Estimates for ideal, clean interfaces

* Fm-3m Ag(110) on Fd-3m Mg2GeO4(111): ML-r²SCAN+rVV10 (remark: this method failed a lab check: work of separation) work of separation 1.3 J/m²
* C2/m TiO(201) on I4/mmm In(001): ML-r²SCAN+rVV10 work of separation 1.6 J/m²
* Fm-3m DyH2(111) on Fm-3m MnS(100): ML-r²SCAN+rVV10 (remark: this method failed a lab check: work of separation) work of separation 1.2 J/m²
* film of Pm3̄m HoMg(100) on Im3̄m Ir₃Ge₇(110): ML-r²SCAN+rVV10 work of separation 3.3 J/m²
* film of Pm3̄m MgAg(111) on Fm3̄m AcH₂(111): ML-r²SCAN+rVV10 work of separation 1.4 J/m²
* film of Pnnm OsAs₂(101) on P4/nmm PrOI(001): ML-r²SCAN+rVV10 work of separation 0.3 J/m²
* film of I4/mcm Hf₂Si(001) on P6₃/mmc BaAgP(101̄0): ML-r²SCAN+rVV10 (remark: this method failed a lab check: work of separation) work of separation 1.9 J/m²
* Pnma Co2Si(100) on I4/mmm Mn2Au(001): ML-r²SCAN+rVV10 work of separation 4.3 J/m²
* film of P3̄m1 TiTe₂(0001) on Cmcm ZrSi₂(001): ML-r²SCAN+rVV10 work of separation 0.6 J/m²
* CuZn(110)/B-terminated TaB₂(0001) (aluminium diboride structure): ML-r²SCAN+rVV10 (remark: this method has passed no lab check, and failed one on pairs that react) work of separation 2.6 J/m²
* film of Pm3̄m HoMg(110) on C2/c GdNbO₄(010): ML-r²SCAN+rVV10 (remark: this method failed a lab check: work of separation) work of separation 1.6 J/m²
* film of P6₃/mmc Mo₂GaC(0001) on R3̄m B₆P(0001): ML-r²SCAN+rVV10 (remark: this method failed a lab check: work of separation) work of separation 4.9 J/m²
* film of I4̄ Ni₃P(100) on Pnma Rb₂ZnCl₄(010): ML-r²SCAN+rVV10 (remark: this method failed a lab check: work of separation) work of separation 0.5 J/m²
* film of Cmc2₁ Mg₂PN₃(100) on P4₂/mnm MgF₂(101): ML-r²SCAN+rVV10 work of separation 1.6 J/m²
* film of P4/nmm BiOCl(001) on F4̄3m TiNiSn(100): ML-r²SCAN+rVV10 work of separation 0.6 J/m²
* film of P4̄m2 AlInAs₂(112) [zincblende (110)] on Pm3̄m CsPbF₃(110): ML-r²SCAN+rVV10 work of separation 0.7 J/m²
* film of Fm3̄m Pt(100) on I4̄ ZnAl₂Se₄(100): ML-r²SCAN+rVV10 (remark: this method failed a lab check: work of separation) work of separation 2.1 J/m²
* Pnma Nb2C(100) on R-3c Ni3C(01-12): ML-r²SCAN+rVV10 work of separation 4.5 J/m²
* film of I4/m Nb₂₁S₈(110) on P6̄m2 TaN(112̄0): ML-r²SCAN+rVV10 work of separation 4.4 J/m²
* film of Pnma Nb₂C(100) on I4/m CsAgO(110): ML-r²SCAN+rVV10 (remark: this method failed a lab check: work of separation) work of separation 2.3 J/m²
* film of I4/mcm RbN₃(001) on P4mm BaTiO₃(100): ML-r²SCAN+rVV10 work of separation 0.6 J/m²
* film of Fddd TiGe₂(111) on P6/mmm NbB₂(0001): ML-r²SCAN+rVV10 work of separation 3.9 J/m²
* Fd-3m C(111) on R-3m NaYS2(0001): ML-r²SCAN+rVV10 work of separation 0.6 J/m²
* P63/mmc Tm(0001) on R-3m Ti5Al2C3(0001): ML-r²SCAN+rVV10 work of separation 3.2 J/m²